Estimates, from a fitted model

# ML-estimated coefficient of thermal conductivity [W/(m K)]; ML-estimated bulk modulus [GPa]; ML-estimated highest optical phonon frequency [cm⁻¹]
YbMo6Se8, 1.54, 65, 307
intermetallic Ir$_{0.1}$Re$_{0.9}$, 37.0, 376, 182
CuCo2S3.1Se0.9, 4.67, 112, 394
Sr(HO)$_2$, 8.1, 31.8, 3942
ordered Cd$_2$Sn$_{0.75}$Ge$_{0.25}$, 22.6, 50, 140
beryllium oxide (BeO$_4$), 4.92, 19.0, 1452
SrFPbCrO$_3$, 1.51, 91, 691
Ba$_2$H$_8$IrO$_8$, 1.31, 37.8, 3320
GeSbBS4, 1.64, 20.5, 732
MgSi$_{0.92}$C$_{0.08}$N$_2$Yb$_{0.02}$O$_{0.03}$, 13.6, 172, 1160
K4YAg15Te11, 0.271, 34.4, 180
Be3Si2Ni2Sb6, 17.8, 82, 475
Ca2.88Fe0.09Mn0.03Al1.5Sb0.5Si3O12, 2.93, 125, 1045
strontium tin arsenide (SrSnAs$_2$), 1.74, 46.0, 224
Sb$_2$CdSi, 4.68, 56, 335
manganese iron oxide (Mn$_5$FeO$_6$), 4.32, 143, 449